Properties predicted by machine learning for real and hypothetical materials (not calculations):

Within ML-r2SCAN+rVV10, Er₅Sb₃ in P6₃/mcm, hexagonal is found to have an E_form of -1.1 eV/atom.

Within ML-r²SCAN, trizinc diborate in P1̄, triclinic is found to have an ε_s of 7.

a film of nickel(111) on Al-ended aluminum diboride (101̄4) was studied in ML-r2SCAN+rVV10 (remark: this method failed a lab check), where its separation work equals 3.6 J/m2.

monolayer InSe on Re(0001) was studied in ML-r2SCAN+rVV10, where its unrelaxed separation energy per unit area equals 2.3 J/m2.

Se in dilute solid solution in carbon in P6₃/mmc, hexagonal was studied in ML-r2SCAN+rVV10, where its E_sol relative to the pure solute element equals 6.0 eV.

Within an ML model of a dielectric-dependent hybrid with spin–orbit coupling, the β-In₀.₅Ga₁.₅O₃/β-Al₀.₂₅Ga₁.₇₅O₃ heterojunction grown on β-Al₀.₅Ga₁.₅O₃(010) (remark: this method failed a lab check) is found to have a VBO (β-In₀.₅Ga₁.₅O₃ relative to β-Al₀.₂₅Ga₁.₇₅O₃) of 0.1 eV.

the zirconium nitride (100)/1L α-In₂Se₃ (tetrahedral indium down) contact was studied in ML-r2SCAN+rVV10, where its unrelaxed separation energy per unit area equals 1.6 J/m2.

Within ML-HSE06, PtZrSb in P3m1, trigonal is found to have a predicted bandgap energy of 0.0 eV.

Li on the Fe site (Li(Fe)) in Fe₂MgSe₄ in P1̄, triclinic was studied in ML-r2SCAN with HSE06 band edges (remark: further charges may be stable), where its transition level ε(0/-1) measured from the VBM equals 0.4 eV.

Within ML-r2SCAN with HSE06 band edges, S on the F site (S(F)) in calcium pentafluoroaluminate in C2/c, monoclinic (remark: further charges may be stable) is found to have a transition level ε(+1/0) measured from the VBM of 3.5 eV.

Within ML-r2SCAN with HSE06's shift, amorphous Si-P-Ti-O (cation ratio Si:P:Ti = 78:13:9) (remark: a learned potential made the glass; this method failed a lab check) is found to have a predicted optical gap E_opt from Tauc extrapolation of 4.9 eV.

the nickel disilicide (111)/1L molybdenum diselenide contact was studied in ML-r2SCAN+rVV10 with HSE06 band edges (remark: this method failed a lab check), where its Φ_Bn equals 0.7 eV.

cubic ceria(111) on a hexagonal tungsten disulfide (0001) substrate was studied in ML-r2SCAN+rVV10 (remark: this method failed a lab check), where its ideal work of separation (W_sep) equals 0.4 J/m2.

Within ML-r²SCAN, Gd2Zn2O5 in R-3m is found to have an E_form of -2.6 eV/atom.

CoMoYSi₂ in I4̄m2, tetragonal was studied in ML-HSE06, where its predicted bandgap energy equals 0.0 eV.

Au₃Er₃Sb₄ in I4̄3d, cubic was studied in ML-r²SCAN (remark: 4f levels left out), where its predicted bandgap energy equals 0.8 eV.

Within ML-r2SCAN+rVV10 with HSE06 band edges, the rhombohedral gallium fluoride (101̄4)/cubic indium phosphide (110) interface is found to have a VBO (GaF₃ relative to InP) of -5.6 eV.

Cr₄Ti₄TaP₆O₂₈ in R3c, rhombohedral was studied in ML-r2SCAN+U (remark: without LO-TO splitting), where its highest Γ-point phonon frequency equals 1171 1/cm.

amorphous Hf-Lu-O (cation ratio Hf:Lu = 90:10) was studied in ML-r2SCAN with HSE06's shift (remark: a learned potential made the glass; this method failed a lab check), where its predicted optical gap E_opt from Tauc extrapolation equals 5.5 eV.

the In₀.₆₈₇₅Al₀.₃₁₂₅As₀.₆₈₇₅Sb₀.₃₁₂₅/In₀.₀₆₂₅Ga₀.₉₃₇₅Sb heterojunction grown on In₀.₂₅Al₀.₇₅Sb(001) was studied in ML-HSE06 with spin–orbit coupling (remark: this method failed a lab check), where its VBO (In₀.₆₈₇₅Al₀.₃₁₂₅As₀.₆₈₇₅Sb₀.₃₁₂₅ relative to In₀.₀₆₂₅Ga₀.₉₃₇₅Sb) equals -0.4 eV.

La3AlVSe7 in P63 was studied in ML-r²SCAN, where its K_0 equals 51 GPa.

Pd₃FePu₄RbFr₃F₂₄ in P1, triclinic was studied in ML-r2SCAN+U, where its predicted bandgap energy equals 0.6 eV.

Within ML-r2SCAN+rVV10 with HSE06 band edges, the osmium(0001)/1L α-In₂Se₃ (octahedral indium down) contact (remark: this method failed a lab check) is found to have a Φ_Bn of -0.2 eV.

Within ML-r2SCAN+U, Mg4CoFe10O20 in Fdd2 is found to have a K_0 of 173 GPa.